A fitted model's guesses

single-layer MoSSe (Se side down) in contact with Sb (0001); ML-r2SCAN+rVV10 with HSE06 band edges (remark: this method failed a lab check); n-type Schottky barrier height 0.51 eV
single-layer PdS2 in contact with Ir (100); ML-r2SCAN+rVV10 with HSE06 band edges (remark: this method failed a lab check); n-type Schottky barrier height 0.75 eV
single-layer GaTe in contact with NbC (100); ML-r2SCAN+rVV10 with HSE06 band edges (remark: this method failed a lab check); n-type Schottky barrier height 0.30 eV
monolayer HfS2 on Y(10-10); ML-r2SCAN+rVV10 with HSE06 band edges (remark: this method failed a lab check); n-type Schottky barrier height 0.38 eV
single-layer Sb2Te3 in contact with PdTe2; ML-r2SCAN+rVV10 with HSE06 band edges (remark: this method failed a lab check); n-type Schottky barrier height 0.10 eV
single-layer ZrS2 in contact with Pd (100); ML-r2SCAN+rVV10 with HSE06 band edges (remark: this method failed a lab check); n-type Schottky barrier height 0.63 eV
single-layer MoTe2 in contact with Re (10-10); ML-r2SCAN+rVV10 with HSE06 band edges (remark: this method failed a lab check); n-type Schottky barrier height 0.69 eV
monolayer MoSe2 on Cu(110); ML-r2SCAN+rVV10 with HSE06 band edges (remark: this method failed a lab check); n-type Schottky barrier height 0.59 eV